Pt in Al at 400 K
functional: ML-r²SCAN
free energy of segregation to grain boundaries: -0.6 eV

Fe impurity in Pt at T = 400 K
functional: ML-r²SCAN
free energy of segregation to grain boundaries: 0.1 eV

In in Ta at 750 K
functional: ML-r²SCAN
free energy of segregation to grain boundaries: -0.3 eV

Li in W at 650 K
functional: ML-r²SCAN
free energy of segregation to grain boundaries: -0.8 eV

Se impurity in Cu at T = 500 K
functional: ML-r²SCAN
free energy of segregation to grain boundaries: -0.8 eV

Sn in Cu at 800 K
functional: ML-r²SCAN
free energy of segregation to grain boundaries: -0.6 eV

La in an hcp Co matrix (T = 800 K)
functional: ML-r²SCAN
free energy of segregation to grain boundaries: -1.8 eV

Ba impurity in Pt at T = 800 K
functional: ML-r²SCAN
free energy of segregation to grain boundaries: -1.9 eV

Ir impurity in Pt at T = 850 K
functional: ML-r²SCAN
free energy of segregation to grain boundaries: 0.1 eV

Ru impurity in Au at T = 400 K
functional: ML-r²SCAN
free energy of segregation to grain boundaries: -0.1 eV

B in Al at 800 K
functional: ML-r²SCAN
free energy of segregation to grain boundaries: -0.8 eV

Zn in hcp Co at 900 K
functional: ML-r²SCAN
free energy of segregation to grain boundaries: -0.1 eV

Ti in Cu at 800 K
functional: ML-r²SCAN
free energy of segregation to grain boundaries: -0.4 eV

Tl in Ru at 500 K
functional: ML-r²SCAN
free energy of segregation to grain boundaries: -1.0 eV

Tc in Al at 900 K
functional: ML-r²SCAN
free energy of segregation to grain boundaries: -0.3 eV